Rough figures, taken from calculations and perturbed at random.

Approximate HSE06 predicts the binding energy for neutral pair from neutral constituents (positive = bound) for a Be interstitial defect adjacent to Zn incorporated on the Ga sublattice in wurtzite gallium nitride (P63mc) to be 3.97 eV.
Approximate HSE06 puts the binding energy for neutral pair from neutral constituents (positive = bound) for Na incorporated on the Ca sublattice adjacent to Na incorporated on the Ca sublattice in fluorite calcium fluoride at 0.64 eV.
In this work, the binding energy for neutral pair from neutral constituents (positive = bound) for a F interstitial defect adjacent to Mg incorporated on the Zr sublattice in baddeleyite (zirconium dioxide) (remark: Mg_Zr–F_i(-1) can rearrange into a lower defect; Mg_Zr–F_i can rearrange into a lower defect; the host may rearrange around F_i(0); F_i can rearrange into a lower defect) at the approximate HSE06 level is 0.34 eV.
The entry for Si incorporated on the Ga sublattice adjacent to Cu incorporated on the Ga sublattice in zinc-blende gallium arsenide records the approximate HSE06 binding energy for neutral pair from neutral constituents (positive = bound) as about 1.99 eV.
In the approximate HSE06 description of O on N's site next to a vacancy of N in beta-Si3N4 (P63/m) (remark: the host may rearrange around O_N(0)), the binding energy for neutral pair from neutral constituents (positive = bound) is about 2.5 eV.
In this work, the binding energy for neutral pair from neutral constituents (positive = bound) for Ca on Zr's site next to Mg on Zr's site in monoclinic ZrO2 (P21/c) (remark: the host may rearrange around Ca_Zr–Mg_Zr(0); the host may rearrange around Ca_Zr(0)) at the approximate HSE06 level is about 0.6 eV.
The approximate HSE06 number for the binding energy for neutral pair from neutral constituents (positive = bound) of N on O's site next to Si on Hf's site in HfO2 (Pca21) is 0.70 eV.
Within approximate HSE06, the binding energy for neutral pair from neutral constituents (positive = bound) for a N vacancy adjacent to a B vacancy in c-boron nitride (remark: v_N can rearrange into a lower defect) comes to 6.0 eV.
The short answer is that the approximate HSE06 binding energy for neutral pair from neutral constituents (positive = bound) for Ge on Si's site next to interstitial O in α-quartz SiO2 (P3221) is -0.13 eV.
For Sr incorporated on the Hf sublattice adjacent to Si incorporated on the Hf sublattice in HfZrO4 (HZO) (Pc, an ordered alloy) (remark: the host may rearrange around Si_Hf–Sr_Hf(0)), the binding energy for neutral pair from neutral constituents (positive = bound) expected from approximate HSE06 is about 1.28 eV.
The approximate HSE06 binding energy for neutral pair from neutral constituents (positive = bound) for a Hf vacancy adjacent to a Si-on-Hf antisite in HfSiO4 (hafnium silicate) (I41/amd) is about 2.0 eV.
For a Ga vacancy adjacent to Be incorporated on the Ga sublattice in CuAu-type GaInAs2 (an ordered alloy) (remark: Be_Ga–v_Ga(0) can rearrange into a lower defect; the host may rearrange around Be_Ga–v_Ga(0); Be_Ga–v_Ga can rearrange into a lower defect; v_Ga can rearrange into a lower defect), the binding energy for neutral pair from neutral constituents (positive = bound) at the approximate HSE06 level of theory is 0.2 eV.
Within approximate HSE06, the binding energy for neutral pair from neutral constituents (positive = bound) for an O interstitial defect adjacent to Hf incorporated on the Si sublattice in beta-silicon nitride comes to 1.1 eV.
This section concerns Au on Si's site next to interstitial H in diamond cubic Si (Fd-3m), whose binding energy for neutral pair from neutral constituents (positive = bound) in approximate HSE06 is 1.05 eV.
Approximate HSE06 predicts the binding energy for neutral pair from neutral constituents (positive = bound) for a H interstitial defect adjacent to C incorporated on the Si sublattice in quartz (silica) (P3221) to be 1.9 eV.
In the approximate HSE06 description of Cl on Se's site next to Cl on Se's site in 2H-WSe2 (P63/mmc), the binding energy for neutral pair from neutral constituents (positive = bound) is about 0.47 eV.
System: F on O's site next to N on O's site in θ-Al2O3 (C2/m); functional: approximate HSE06; binding energy for neutral pair from neutral constituents (positive = bound): about 4.97 eV.
